Task: estimate the ML-HSE06 result for a sulfur vacancy in Ge2N2S [Immm, orthorhombic] (remark: further charges may be stable).
Answer: transition level above valence band (0/-1) 2.08 eV

Q: What does ML-r2SCAN+U give for Ni3Cu3Li2Na2O10 [I4mm, tetragonal]?
A: The shear modulus is 72 GPa.

Task: estimate the ML-r2SCAN with HSE06 band edges result for interstitial antimony in NiNaSbS3 [P212121, orthorhombic] (remark: further charges may be stable).
Answer: transition level above valence band (+1/0) 1.01 eV

Q: What does ML-r²SCAN give for ScMgYF4 [Imm2, orthorhombic]?
A: The hole mass is 2.16 m_e.

Q: What does ML-r²SCAN give for Sc3Y5As8 [R-3m, rhombohedral]?
A: The resistivity at 300 K is 25.3 μΩ cm.

Q: What does ML-r²SCAN give for TiZnGe11Pt7 [P4/m]?
A: The formation energy is -0.40 eV/atom.

Q: What does ML-r²SCAN give for a (0001) slab of CuBa [P-6m2, hexagonal]?
A: The surface energy is 0.27 J/m2.

Q: What does ML-r2SCAN+rVV10 with HSE06 band edges give for the VTe2–1L BiOCl interface (remark: this method failed a lab check)?
A: The electron barrier is 0.18 eV.